Approximate values from a learned model for real and hypothetical materials (not simulated directly)

Calculations on K(110) on top of AlF₃(11−20) with ML-r2SCAN+rVV10 (remark: this method failed a lab check) yield a work of separation of 0.52 J/m².